TaAs2 [C2/m, No. 12], neutral vacancy on the arsenic sublattice (VAs), at the As-rich extreme | ML-r²SCAN | E_f 2.51 eV